Rough figures, taken from calculations and perturbed at random.

The electron barrier from the lower sheet into the upper for a BiClTe/HfNCl heterobilayer, according to approximate r2SCAN+rVV10 with HSE06 band edges, is -0.09 eV.
We consider Na dissolved in Au at 400 K, for which the approximate DFT-r2SCAN segregation energy at the deepest site is -0.16 eV.
Approximate PBE0 transition level above valence band (+1/-1) for the S-Li pair (S_O–Li_i) in alpha-quartz SiO2 (remark: S_O–Li_i(+1) is lower with its parts further apart; the host may rearrange around S_O–Li_i(-1)): 6.38 eV.
Evaluating the migration barrier (in all three dimensions) for diffusion of interstitial S in Ge (Fd-3m, diamond-cubic, q = 0) with approximate DFT-HSE06 gives 1.2 eV.
For an O monovacancy in cubic Y2O3 (Ia-3), the approximate DFT-HSE06 transition level above valence band (0/-1) is about 5.5 eV.
Approximate HSE06 (Ansatz, unrelaxed) predicts the shift of the electron barrier for As_Ge at the a-Ti0.50(Si,Ge)0.50/Si0.5Ge0.5 contact (plane 4, site 3, 1 Ge + 3 Si neighbours, sample 2) to be about -0.45 eV.
Applied to Ba solute in hcp Co at 600 K, approximate DFT-r2SCAN gives the free energy of segregation to grain boundaries as -1.07 eV.
Q: What is the approximate DFT-r2SCAN segregation energy at the deepest site for Pt dissolved in Ti at 750 K? A: -0.69 eV.
Modelling V_Rh-mediated W_Rh diffusion in Rh (Fm-3m, fcc) with approximate DFT-r2SCAN, one finds that the top of the highest hop in which the guest moves is 2.42 eV.
What does approximate r2SCAN+rVV10 with HSE06 band edges give for the hole barrier of a film of tetragonal NbP(103) on rhombohedral CdCl2(0001) (remark: this method failed a lab check: a barrier's change between two metals on one substrate)? 3.7 eV.
For the N-O pair (N_As–O_As) in zinc-blende GaAs, approximate DFT-HSE06 gives the binding energy (positive if they attract) (Fermi level at the valence band's top) as about -0.11 eV.
Based on approximate r2SCAN+rVV10, the work of separation for Fm-3m Rh2P(110) on Pnma Ca2GeO4(010) (remark: this method failed a lab check: work of separation) is estimated at about 0.87 J/m².
Approximate HSE06 + spin-orbit coupling electron barrier from the first layer into the second for the junction between GaAs and AlP0.4375As0.5625 on GaAs(001): 0.0 eV.
For a system consisting of V_Ti-mediated Ga_Ti diffusion in TiO2 (P42/mnm, rutile, q = -5) (remark: The guest and the vacancy have formal charges of one sign, so they may repel, and be kept together only by the definition), the approximate DFT-HSE06 top of the highest hop in which the guest moves is 1.86 eV.
The transition level below conduction band (-3/-4) that approximate DFT-HSE06 assigns to the P-Si pair (P_Si–Si_N) in β-Si3N4 (remark: some electrons of P_Si–Si_N(-3) may be the host's own; some electrons of P_Si–Si_N(-4) may be the host's own; P_Si–Si_N(-4) may not be converged; P_Si–Si_N can rearrange into a lower defect; the host may rearrange around P_Si–Si_N(-4)) is about 1.0 eV.
